# Surrogate-model predictions for materials that may not exist (not first-principles results)

When the 1L PtSe2/Sn(101) interface is calculated with ML-r2SCAN+rVV10, the Wad (unrelaxed) is 0.5 J m-2.
When the 1L HfSe2/TiN(100) interface is calculated with ML-r2SCAN+rVV10, the Wad (unrelaxed) is 0.9 J m-2.
When the 1L HfSe2/Au(100) interface is calculated with ML-r2SCAN+rVV10, the Wad (unrelaxed) is 0.7 J m-2.
We ran ML-r2SCAN+rVV10 on the 1L ZrS2/1T-TaS2 interface and found that its Wad (unrelaxed) is 0.3 J m-2.
We ran ML-r2SCAN+rVV10 on the 1L GeS/Pb(110) interface and found that its Wad (unrelaxed) is 0.5 J m-2.
When the 1L BiOI/Tl(10-10) interface is calculated with ML-r2SCAN+rVV10, the Wad (unrelaxed) is 0.3 J m-2.
When the 1L GaSe/Re(10-10) interface is calculated with ML-r2SCAN+rVV10, the Wad (unrelaxed) is 2.0 J m-2.
We ran ML-r2SCAN+rVV10 on the 1L InSe/Ru(10-11) interface and found that its Wad (unrelaxed) is 3.6 J m-2.
We ran ML-r2SCAN+rVV10 on the 1L ZrSe3/Al(100) interface and found that its Wad (unrelaxed) is 1.0 J m-2.
When the 1L WSi2N4/Td-MoTe2 interface is calculated with ML-r2SCAN+rVV10, the Wad (unrelaxed) is 0.3 J m-2.
We ran ML-r2SCAN+rVV10 on the 1L SnS2/Ga(010) interface and found that its Wad (unrelaxed) is 5.7 J m-2.
When the 1L MoSSe (S side down)/Y(0001) interface is calculated with ML-r2SCAN+rVV10, the Wad (unrelaxed) is 2.5 J m-2.
We ran ML-r2SCAN+rVV10 on the 1L h-BN/AuAl2(111) interface and found that its Wad (unrelaxed) is 0.3 J m-2.
We ran ML-r2SCAN+rVV10 on the 1L WSe2/Ag(110) interface and found that its Wad (unrelaxed) is 0.7 J m-2.
We ran ML-r2SCAN+rVV10 on the 1L WSi2N4/ZrC(100) interface and found that its Wad (unrelaxed) is 0.4 J m-2.
We ran ML-r2SCAN+rVV10 on the 1L α-In2Se3 (tetrahedral In down)/V(110) interface and found that its Wad (unrelaxed) is 5.7 J m-2.